Surrogate-model predictions

According to ML-HSE06, one La atom in place of a host Al atom and the Br_O substitutional defect side by side in alpha-Al2O3 (remark: shallow levels aren't counted) has a transition level for +2/+1 relative to the VBM of 0.7 eV.
At the estimated HSE06 level, a complex of Ru substituting for C and an extra, interstitial C atom in C (space group Fd-3m) (remark: shallow levels aren't counted) shows a transition level above valence band (+1/0) of 2.4 eV.
At the estimated HSE06 level, C occupying one O site immediately neighbouring Cu at a site normally held by Zr in HfZrO4 (space group Pc) (an ordered alloy) (remark: shallow levels aren't counted) shows a location of ε(+3/+2) above the valence band edge of 2.47 eV.
According to estimated HSE06, substitutional S on the N site next to Mn substituting for Si in β-Si3N4 (remark: shallow levels aren't counted) has a ε(+1/0) above the valence band maximum of 1.24 eV.
According to ML-estimated HSE06, the nearest-neighbour configuration of a vacancy on the O sublattice and Cu at an interstitial site in monoclinic HfO2 (space group P21/c) (remark: shallow levels aren't counted) has a ε(-2/-3) referenced to the valence band edge of 5.59 eV.
According to estimated HSE06, Y on Ga's site next to interstitial N in β-Ga2O3 (space group C2/m) (remark: shallow levels aren't counted) has a transition level above valence band (+2/+1) of 1.25 eV.
According to ML-HSE06, N on Si's site next to interstitial Na in silicon (remark: shallow levels aren't counted) has a transition level above valence band (+1/0) of 0.07 eV.
According to surrogate HSE06, the V_S-Cr_i complex in zinc-blende ZnS (remark: shallow levels aren't counted) has a ε(+3/+2) referenced to the valence band edge of 0.54 eV.
According to ML-estimated HSE06, the Sr-on-Be substitution and an empty O lattice site side by side in wurtzite BeO (remark: shallow levels aren't counted) has a location of ε(0/-1) above the valence band edge of 7.52 eV.
At the ML-HSE06 level, As on O's site next to Sc on Zr's site in m-ZrO2 (remark: shallow levels aren't counted) shows a thermodynamic charge transition level (+6/+4) from the valence band of 1.07 eV.
According to ML-estimated HSE06, a nearest-neighbor pair of substitutional Ga on the Sn sublattice and a Br_O substitution in α-SnO (space group P4/nmm) (remark: shallow levels aren't counted) has a ε(+1/0) referenced to the valence band edge of 0.02 eV.
At the ML-estimated DFT-HSE06 level, phosphorus incorporated on the fluorine sublattice neighboring a vanadium interstitial in CaF2 (calcium fluoride) (space group No. 225) (remark: shallow levels aren't counted) shows a transition level above valence band (+6/+5) of 2.39 eV.